{"formula": "interface of Ba₀.₅Sr₀.₅Zr₀.₅Sn₀.₅O₃ with Ba₀.₅Pb₀.₅Zr₀.₅Hf₀.₅O₃, pseudomorphic on Ba₀.₅Pb₀.₅Zr₀.₅Hf₀.₅O₃(001)", "xc": "an ML model of a dielectric-dependent hybrid with spin–orbit coupling", "remark": "this method failed a lab check", "CBM of Ba₀.₅Pb₀.₅Zr₀.₅Hf₀.₅O₃ relative to Ba₀.₅Sr₀.₅Zr₀.₅Sn₀.₅O₃ [eV]": -1.1}
{"formula": "interface of PbSnO₃ with NaSbO₃, pseudomorphic on LaScO₃(001)", "xc": "an ML model of a dielectric-dependent hybrid with spin–orbit coupling", "remark": "this method failed a lab check", "CBM of NaSbO₃ relative to PbSnO₃ [eV]": -1.4}